These calculated values have been blurred a little, so none is exact.

System: As on Ge's site next to F on O's site in rutile GeO2 (P42/mnm); functional: approximate DFT (r2SCAN); lowest energy found relative to the nearest pair (charge +2, 3.35 Å apart): -0.3 eV.
The short answer is that the approximate DFT (r2SCAN) segregation energy at the deepest site for B in Ta at 550 K is about -2.99 eV.
Going by approximate DFT (r2SCAN), the partition energy (inside Si0.75Ge0.25 less inside Si) for substitutional Pb on Ge or Si sites at the Si$_{0.75}$Ge$_{0.25}$/Si(001) interface (sheet concentration of 1.69×10¹⁴ atoms/cm²) (remark: the alloy is an ordered stand-in) should be 0.00 eV.
Here the binding energy (positive if they attract) (Pt_Si(0) + Si_i(0) → Pt_Si–Si_i(0)) for substitutional platinum complexed with a native silicon interstitial (Pt$_{Si}$–Si$_{i}$) in elemental silicon-I (remark: Pt_Si–Si_i(0) has rearranged away from the named sites) is given by approximate DFT (r2SCAN) as about 3.5 eV.
In the approximate DFT (r2SCAN) description of Pb_Ge or Pb_Si at the interface between Si and the Si$_{0.75}$Ge$_{0.25}$(001) substrate (sheet concentration of 1.66×10¹⁴ atoms/cm²) (remark: the alloy is an ordered stand-in), the segregation energy (from the interior of Si) is -0.05 eV.
Modelling calcium substituting for zirconium complexed with tantalum substituting for zirconium (Ca$_{Zr}$–Ta$_{Zr}$) in monoclinic zirconium(IV) oxide with approximate PBE0, one finds that the transition level above valence band (-1/-2) is about 5.17 eV.
What does approximate r2SCAN+rVV10 give for the work of separation of ZnS(0001)A [P6$_{3}$mc] [4H polytype] with a K(111) [Im$\bar{3}$m] overlayer (remark: this method failed a lab check: work of separation)? 1.23 J/m².
For silicon substituting for gallium complexed with a gallium vacancy (Si$_{Ga}$–V$_{Ga}$) in ZB gallium monoarsenide (remark: v_Ga can rearrange into a lower defect), we find the approximate hybrid DFT (HSE06) binding energy (positive if they attract) (between neutral defects) to be about 2.03 eV.
Checked the approximate HSE06 + SOC shift of the electron barrier for Se_Si in the film at the a-Ti$_{0.50}$Si$_{0.50}$/Si interface (wide sample 6, site 14, coordination: 5 Ti, 2 Si) and got about -0.06 eV.
If you need the segregation energy (from the interior of Ge) for B in place of Ge or Si at the interface of Ge on Si(111) (1.95×10¹⁴ per cm²), approximate DFT (r2SCAN) gives 0.2 eV.
Density functional theory with approximate HSE06 + SOC puts the electron barrier from the first layer into the second for Mg0.1875Zn0.8125O/ZnO on ZnO(0001) at -0.29 eV.
Entry for gallium substituting for tin complexed with a hydrogen interstitial defect (Ga$_{Sn}$–H$_{i}$) in cassiterite (tin(IV) oxide): approximate hybrid DFT (HSE06) binding energy (positive if they attract) (between neutral defects) = about 3.30 eV.
With the approximate r2SCAN with HSE06 band edges functional, the electron barrier for the Sb/AlSb(001) contact (remark: this method failed a lab check: a barrier's change between two contacts on one III–V crystal; this method failed a lab check: a barrier's change between two nitrides or other such compounds on Si or Ge) works out to about 0.5 eV.
